ML-r2SCAN meta-GGA gives BaZnZr2O6 (Cc, monoclinic) a m_e* of 1.4 m0.

ML-r2SCAN meta-GGA gives ordered Al2Sn0.5Ge0.5Te2.5S2.5 (P-1, triclinic) a m_e* of 0.6 m0.